Rough figures, taken from calculations and perturbed at random

Within approximate HSE06, Ga migration by the interstitial mechanism in HfZrO4 (Pc) (ordered ferroelectric, charge +1) is found to have a long-range migration barrier (along [1 0 0]) of 1.4 eV.
Within approximate HSE06, a nearest-neighbor pair of a missing O atom and substitutional Cl on the O sublattice in monoclinic ZrO2 (P21/c) is found to have a 0/-1 ionization level above the VBM of 5.3 eV.
A complex of a silver atom occupying a zinc site and substitutional lithium on the zinc sublattice in wurtzite ZnO was studied in approximate HSE06 (remark: Li_Zn probably holds its hole too weakly here), where its complex binding energy for total charge 0 equals 1.01 eV.
A complex of a carbon atom occupying an oxygen site and hafnium in place of one aluminum atom in α-Al2O3 was studied in approximate HSE06, where its E(+2/+1) − E_VBM equals 2.74 eV.
Within approximate HSE06, an empty O lattice site as a nearest neighbour of substitutional Zr on the Si site in α-quartz SiO2 is found to have a position of the 0/-1 level above the VBM of 6.41 eV.
Within approximate HSE06, Y on the Al site next to a N interstitial in wurtzite AlN (P63mc) is found to have a binding energy (positive if they attract) (Y_Al(0) + N_i(-1) → Y_Al–N_i(-1)) of 0.52 eV.
An empty O lattice site paired with Hf at a site normally held by Ge at nearest-neighbour distance in quartz-type GeO2 was studied in approximate HSE06, where its binding energy, neutral complex from neutral partners equals -0.97 eV.
Within approximate HSE06, Pd(i)^0 in BN (zinc-blende) is found to have an energy barrier for diffusion (excluding formation) (in all three dimensions) of 2.2 eV.